Surrogate-model predictions

## Pm-3n Mo3Ge(111) on P-3m1 SnSe2(0001)
estimated r2SCAN+rVV10 results
remark: this method failed a lab check: work of separation
work of separation: 3.31 J/m^2

## Tm(10-11) (P6<sub>3</sub>/mmc) on Cu<sub>3</sub>Ge(001) (Pmmn)
estimated r2SCAN+rVV10 results
work of separation: 3.06 J/m^2

## Hf<sub>3</sub>Ge(100) (P4<sub>2</sub>/n) on CaGeN<sub>2</sub>(001) (I-42d)
estimated r2SCAN+rVV10 results
remark: this method failed a lab check: work of separation
work of separation: 3.3 J/m^2

## TiW(111) (Fd-3m) [bcc (111)] on Ag<sub>2</sub>ZnSiS<sub>4</sub>(010) (Pc)
estimated r2SCAN+rVV10 results
remark: this method failed a lab check: work of separation
work of separation: 2.34 J/m^2

## P63/m Ba4Ta2O9(0001) on R-3m NiBr2(0001)
estimated r2SCAN+rVV10 results
work of separation: 0.31 J/m^2

## Ta<sub>5</sub>Si<sub>3</sub>(110) (I4/mcm) on CuAl<sub>2</sub>(211) (I4/mcm)
estimated r2SCAN+rVV10 results
work of separation: 3.94 J/m^2

## TaGe<sub>2</sub>(10-10) (P6<sub>2</sub>22) on Sr<sub>4</sub>As<sub>2</sub>O(001) (I4/mmm)
estimated r2SCAN+rVV10 results
remark: this method failed a lab check: work of separation
work of separation: 1.62 J/m^2

## NbIr(110) (P4/mmm) on Ge(110) (Fd-3m)
estimated r2SCAN+rVV10 results
remark: this method failed a lab check: work of separation
work of separation: 3.29 J/m^2

## Fm-3m Ir(100) on I4/mcm AgAuF4(100)
estimated r2SCAN+rVV10 results
remark: this method failed a lab check: work of separation
work of separation: 2.31 J/m^2

## La(100) (Fm-3m) on BiVO<sub>4</sub>(11-1) (C2/c)
estimated r2SCAN+rVV10 results
remark: this method failed a lab check: work of separation
work of separation: 2.84 J/m^2

## CoGe(110) (C2/m) on SiS<sub>2</sub>(010) (Ibam)
estimated r2SCAN+rVV10 results
remark: this method failed a lab check: work of separation
work of separation: 0.68 J/m^2

## LaRh<sub>2</sub>(111) (Fd-3m) on InTaO<sub>4</sub>(010) (P2/c)
estimated r2SCAN+rVV10 results
remark: this method failed a lab check: work of separation
work of separation: 2.19 J/m^2

## Immm Nb3B4(001) on Cmcm Pd3S(111)
estimated r2SCAN+rVV10 results
work of separation: 4.6 J/m^2

## Pd<sub>3</sub>Sn(111) (Pm-3m) on Mg(0001) (P6<sub>3</sub>/mmc)
estimated r2SCAN+rVV10 results
work of separation: 2.32 J/m^2

## Pbcn W2C(010) on P63mc PbI2(0001) [4H polytype]
estimated r2SCAN+rVV10 results
remark: this method failed a lab check: work of separation
work of separation: 1.29 J/m^2

## Nb<sub>3</sub>Se<sub>4</sub>(11-20) (P6<sub>3</sub>/m) on CdO(100) (Fm-3m)
estimated r2SCAN+rVV10 results
remark: this method failed a lab check: work of separation
work of separation: 0.82 J/m^2